Predictions of a model fitted to DFT for materials that may not exist

formula & space group & method & remark & result \\
\hline
AgAuZrSe$_3$ & P1, #1 & ML-r²SCAN & - & estimated bandgap energy 0.62 eV \\
β-Al1.5In0.25Ga0.25O3/β-Al1.25Ga0.75O3 on β-Al0.75In0.25GaO3(−201) & - & an ML model of a dielectric-dependent hybrid + spin-orbit coupling & this method failed a lab check & E$_c$(β-Al$_{1.25}$Ga$_{0.75}$O$_3$) - E$_c$(β-Al$_{1.5}$In$_{0.25}$Ga$_{0.25}$O$_3$) -0.01 eV \\